Na₃S₈Si₂Tl₃ (C2) / ML-r²SCAN / hole eff. mass: 1.32 m₀
MgP₄Si₂Zn (P222₁) / ML-r2SCAN+rVV10 / hole eff. mass: 0.59 m₀
BaBiF₇Zn (P2₁/c) / ML-r2SCAN+rVV10 / hole eff. mass: 6.5 m₀
LaMg₂O₅Sc (P2₁/c) / ML-r²SCAN / hole eff. mass: 2.22 m₀
Sr3Y3Zn2BaO12 (Cm) / ML-r²SCAN / hole eff. mass: 3.17 m₀
As₂H₂Hf₄O₂₀Pb₅ (I4mm) / ML-r2SCAN+rVV10 / hole eff. mass: 1.77 m₀
FeKO₅Pa (C2/c) / ML-r2SCAN+U / hole eff. mass: 2.31 m₀
C₁₂H₁₁ClN₄O₄ (P1̄) / ML-r2SCAN+rVV10 / hole eff. mass: 9.5 m₀
Hf₇NiO₁₆Sr (P1) / ML-r²SCAN / hole eff. mass: 11.9 m₀
O₄TiV (C222₁) / ML-r2SCAN+U / hole eff. mass: 3.3 m₀
Br₇Cs₂Mn₂Tl (I4/mmm) / ML-r2SCAN+U+rVV10 / hole eff. mass: 3.9 m₀
Cs₂Li₂PuS₄ (C2/m) / ML-r²SCAN / hole eff. mass: 2.38 m₀
CaMg₃O₅Zn (Pccn) / ML-r2SCAN+rVV10 / hole eff. mass: 1.60 m₀
As₂K₃S₈Sc (P3̄m1) / ML-r²SCAN / hole eff. mass: 1.37 m₀
O₄RbScSi (Pna2₁) / ML-r²SCAN / hole eff. mass: 6.1 m₀
Cl₆NaTc (P4₂/m) / ML-r2SCAN+U+rVV10 / hole eff. mass: 5.5 m₀
LaScSe₃ (Pnma) / ML-r2SCAN+rVV10 / hole eff. mass: 0.52 m₀
C8H8N2O2S4Mg (P-1) / ML-r2SCAN+rVV10 / hole eff. mass: 6.5 m₀
Fe₃O₈Sr₉Te₄ (Cm) / ML-r2SCAN+U / hole eff. mass: 11.5 m₀
Bi₃InO₁₄Po₄ (Fd3̄m) / ML-r²SCAN / hole eff. mass: 3.20 m₀
C₂₄H₂₇NSe₆ (P1) / ML-r2SCAN+rVV10 / hole eff. mass: 6.9 m₀
Cu₆GeS₈Se₄Si₂Sn₃ (P3₁21) / ML-r2SCAN+rVV10 / hole eff. mass: 1.33 m₀
RbVO2 (Ima2) / ML-r2SCAN+U / hole eff. mass: 4.4 m₀
BaF₃I₃Ru (P4̄3m) / ML-r²SCAN / hole eff. mass: 2.53 m₀